rhombohedral In₂Cr₃O₁₂ in R3̄, No. 148 by ML-HSE06 -> estimated band-gap energy 3.80 eV
tetragonal La₄Ti₃O₁₂ in I4/mmm, No. 139 by ML-GW (G0W0@r2SCAN) -> estimated band-gap energy 4.10 eV
tetragonal Pb₂HfO₄ in I4/mmm, No. 139 by ML-HSE06 -> estimated band-gap energy 2.82 eV
orthorhombic BiInS₃ in Pnma, No. 62 by ML-HSE06 -> estimated band-gap energy 2.19 eV